ML estimates for real and hypothetical materials (not simulated directly)

We ran ML-r2SCAN on La3Hf4Bi2TeSe (I4/mmm) and found that its predicted band gap is 0.00 eV.